# Surrogate-model predictions for real and hypothetical materials (not first-principles results)

- kesterite-type Cu$_{2}$MnSnS$_{4}$, V$_{Cu}$: ML-r²SCAN with HSE06 band edges (remark: further charges may be stable) ε(-/0) − E$_{v}$ 0.07 eV
- CuHgSeBr in Pmma, interstitial H: ML-r²SCAN+rVV10 with HSE06 band edges (remark: further charges may be stable) ε(-/0) − E$_{v}$ 1.07 eV
- Li5Pt2H9 in I4/mcm, Ni on Pt's site: ML-r²SCAN+rVV10 with HSE06 band edges (remark: further charges may be stable) ε(-/0) − E$_{v}$ 1.48 eV
- cobaltite (CoAsS), V$_{S}$: ML-HSE06 (remark: further charges may be stable) ε(-/0) − E$_{v}$ 1.25 eV
- gallium antimonide (GaSb) in F$\bar{4}$3m, no. 216, Ge$_{Sb}$: ML-HSE06 (remark: further charges may be stable) ε(-/0) − E$_{v}$ 0.01 eV
- Na$_{4}$Tl$_{3}$InTe$_{2}$As$_{2}$O$_{17}$ in P4$_{2}$nm, no. 102, V$_{O}$: ML-DD-RSH-CAM (remark: further charges may be stable) ε(-/0) − E$_{v}$ 3.76 eV
- W3Si2O13 in P-1, interstitial Si: ML-r²SCAN with HSE06 band edges (remark: further charges may be stable) ε(-/0) − E$_{v}$ 3.49 eV
- MgAl$_{3}$ON$_{3}$ in Pmn2$_{1}$, no. 31, Mn$_{Al}$: ML-DD-RSH-CAM (remark: further charges may be stable) ε(-/0) − E$_{v}$ 2.72 eV
- SrLaSn2SiP3S12 in P1, Si vacancy: ML-HSE06 (remark: further charges may be stable) ε(-/0) − E$_{v}$ 1.17 eV
- Ga7InP8 in F-43m, Mg on In's site: ML-DD-RSH-CAM (remark: further charges may be stable) ε(-/0) − E$_{v}$ 0.05 eV
- CsSnSe3 in P-1, N on Se's site: ML-r²SCAN+rVV10 with HSE06 band edges (remark: further charges may be stable) ε(-/0) − E$_{v}$ 1.49 eV
- calcium bismuth oxide (CaBi$_{2}$O$_{6}$) in P321, no. 150, V$_{Ca}$: ML-r²SCAN with HSE06 band edges (remark: further charges may be stable) ε(-/0) − E$_{v}$ 1.32 eV
- silver copper selenide (Ag$_{3}$CuSe$_{2}$) in Ibam, no. 72, V$_{Ag}$: ML-HSE06 (remark: further charges may be stable) ε(-/0) − E$_{v}$ 0.01 eV
- strontium aluminum arsenide (Sr$_{3}$AlAs$_{3}$) in Cmce, no. 64, Li$_{Sr}$: ML-HSE06 (remark: further charges may be stable) ε(-/0) − E$_{v}$ 0.19 eV
- Ta2Mn3In10Rh15S40 in C2/m, Rh vacancy: ML-HSE06 (remark: further charges may be stable) ε(-/0) − E$_{v}$ 0.39 eV
- lutetium zirconium oxide (Lu$_{2}$Zr$_{4}$O$_{11}$) in C2/c, no. 15, Zr$_{Lu}$: ML-r²SCAN with HSE06 band edges (remark: further charges may be stable) ε(-/0) − E$_{v}$ 5.18 eV